# Output of a DFT surrogate for known or invented materials (not first-principles results)

When CaNi₈P₄ [C2/m, monoclinic] is calculated with ML-r2SCAN, the position of the lowest plasmon resonance is 19.5 eV.
We ran ML-r2SCAN on Sc₂Rh₃Au [R3̄m, rhombohedral] and found that its position of the lowest plasmon resonance is 9.6 eV.
We ran ML-r2SCAN on SrCu₆As₂ [P4/mmm, tetragonal] and found that its position of the lowest plasmon resonance is 14.0 eV.
When P₁₄FeBi [P6̄m2, hexagonal] is calculated with ML-r2SCAN, the position of the lowest plasmon resonance is 19.3 eV.
We ran ML-r2SCAN on Y2Ru5Au [Pbam] and found that its position of the lowest plasmon resonance is 11.1 eV.
When La₄AuSi₂ [R3̄m, rhombohedral] is calculated with ML-r2SCAN, the position of the lowest plasmon resonance is 11.9 eV.
We ran ML-r2SCAN on Ba2Al3GeGa4 [P-4m2] and found that its position of the lowest plasmon resonance is 12.1 eV.
We ran ML-r2SCAN on Lu₄Ni₃Pt [Pm, monoclinic] and found that its position of the lowest plasmon resonance is 14.0 eV.